Estimated by a model fitted to DFT

Pm-3m NbO(110) on I4/mmm Ba2ZnN2(110) | ML-r²SCAN+rVV10 (remark: this method failed a lab check: work of separation) | work of separation 1.66 J m-2
hcp erbium (101̄0) grown on fcc actinium (111) | ML-r²SCAN+rVV10 | work of separation 1.81 J m-2
trigonal Sb₂Te (0001) grown on trigonal Ni₂In₃ (0001) | ML-r²SCAN+rVV10 | work of separation 1.25 J m-2
P6/mmm ThNi2(10-11) on Pm-3m ThRh3(100) | ML-r²SCAN+rVV10 | work of separation 4.4 J m-2
fluorite-type nickel disilicide (111) grown on cubic rubidium chloride (100) | ML-r²SCAN+rVV10 (remark: this method failed a lab check: work of separation) | work of separation 0.31 J m-2
ruthenium aluminide (110)/Ru-terminated ruthenium monosilicide (111) stack | ML-r²SCAN+rVV10 (remark: this method has passed no lab check, and failed one on pairs that react) | work of separation 3.77 J m-2
Cmcm ZrGe2(010) on P63/mmc PtSn(10-10) | ML-r²SCAN+rVV10 | work of separation 1.83 J m-2
trigonal magnesium iodide (011̄1) grown on rhombohedral RbTbSe₂ (101̄1) | ML-r²SCAN+rVV10 | work of separation 0.56 J m-2
cubic Co₂MnSi (111) grown on hexagonal Zr₃Al₃C₅ (0001) | ML-r²SCAN+rVV10 | work of separation 3.39 J m-2
I4/mmm Gd2BiO2(101) on I4/mmm NbGa3(101) | ML-r²SCAN+rVV10 | work of separation 1.69 J m-2
Pnma CoB(001) on R-3m Bi(0001) | ML-r²SCAN+rVV10 | work of separation 1.6 J m-2
P63/mmc Ti3Al(10-10) on Fm-3m Ag(111) | ML-r²SCAN+rVV10 | work of separation 2.66 J m-2